ML estimates for possibly hypothetical materials (not simulated directly):

With ML-r2SCAN+rVV10, quasi-harmonic to first order, we obtain for KAgO2 in P63/mmc an average linear CTE at 300 K (r2SCAN) of 19.6 ppm/K. Calculations on Fm-3m Rh(100) on R-3m SmSI(0001) with ML-r2SCAN+rVV10 with HSE06 band edges (remark: this method failed a lab check; 4f levels left out) yield an n-type Schottky barrier height of 0.80 eV. With ML-r²SCAN, we obtain for amorphous SiO2/HfO2 with a mixed-oxide dipole layer (75% W, 25% Rb) (remark: a learned potential made the glass; this method failed a lab check; the HfO2 is largely crystalline) a threshold-voltage change (ΔVTH) of -0.877 V. Calculations on melt-quenched amorphous Zr0.71Si0.09P0.2 with ML-r²SCAN (remark: a learned potential made the glass) yield a density of 6.06 g/cc. Calculations on glassy TiSiBOxNy (Ti:Si:B = 59:34:7, O:N = 66:34) with ML-r2SCAN with HSE06's shift (remark: a learned potential made the glass; this method failed a lab check) yield an estimated Tauc gap of 3.35 eV. With ML-r²SCAN, we obtain for amorphous SiO2/HfO2 with an oxide layer of Sr, at 3.6×10¹⁴ cations/cm² (remark: a learned potential made the glass; this method failed a lab check; the HfO2 is largely crystalline) a threshold-voltage change (ΔVTH) of -1.148 V. With ML-r2SCAN with HSE06 band edges, we obtain for an O-on-F substitution (O_F) in PdF4 in No. 43 (remark: further charges may be stable) an E(0/-) - E_VBM of 2.76 eV. With ML-r²SCAN, we obtain for glassy Ti0.36Si0.34Zr0.3O2 (remark: a learned potential made the glass) a low-frequency dielectric constant of 14.2. With ML-r2SCAN+U, we obtain for GaMnFrH6 in No. 43 an electron effective mass m* of 1.31 m_0. Calculations on glassy SiAlOxNy (Si:Al = 52:48, O:N = 94:6) with ML-r2SCAN+rVV10 (remark: a learned potential made the glass) yield an energy of formation from the elements of -2.91 eV atom⁻¹. Calculations on the (013) surface of Y5Hf3ScSi3N5 in Pmm2 with ML-r²SCAN yield a surface energy σ of 1.47 J/m2. Calculations on Hf6LuSm2N11 in No. 100 with ML-r²SCAN yield a G of 118 GPa.